Estimated by a model fitted to DFT

Crystal & Symmetry & Case & Theory & Result \\
\hline
ferroelectric orthorhombic hafnium dioxide & - & Na–Si complex (Na_Hf–Si_O) & ML-predicted hybrid DFT (HSE06) & binding energy (positive if they attract) (Na_Hf(-3) + Si_O(0) → Na_Hf–Si_O(-3)) 0.8 eV \\
α-aluminium oxide & R-3c & Fe–Zr complex (Fe_Al–Zr_Al) & estimated hybrid DFT (HSE06) & binding energy (positive if they attract) (Fe_Al(0) + Zr_Al(+1) → Fe_Al–Zr_Al(+1)) 0.19 eV \\
GaN (gallium(III) nitride) & - & Sc–Ti complex (Sc_Ga–Ti_Ga) & ML-predicted hybrid DFT (HSE06) & binding energy (positive if they attract) (Fermi level at the conduction band's bottom) 0.13 eV \\
β-gallia & - & In–N complex (In_Ga–N_i) & ML-predicted hybrid DFT (HSE06) & binding energy (positive if they attract) (Fermi level at the conduction band's bottom) 0.08 eV \\
Si (silicon) & - & Ag–Au complex (Ag_Si–Au_Si) & estimated hybrid DFT (HSE06) & binding energy (positive if they attract) (Fermi level at the valence band's top) 1.47 eV \\
4H-silicon carbide & P63mc & In–N complex (In_C–N_C) & estimated hybrid DFT (HSE06) & binding energy (positive if they attract) (In_C(0) + N_C(+1) → In_C–N_C(+1)) 0.47 eV \\
α-quartz silicon dioxide & P3221 & P–Li complex (P_Si–Li_i) & surrogate hybrid DFT (HSE06) & binding energy (positive if they attract) (P_Si(+1) + Li_i(+1) → P_Si–Li_i(+2)) -1.33 eV \\
HfZrO4 & Pc & Sc on Hf's site next to a vacancy of Hf, an ordered alloy & estimated hybrid DFT (HSE06) & binding energy (positive if they attract) (Fermi level at mid-gap) -0.49 eV \\
diamond-cubic Ge & Fd-3m & Al on Ge's site next to Zn on Ge's site & ML-predicted hybrid DFT (HSE06) & binding energy (positive if they attract) (between neutral defects) -0.13 eV \\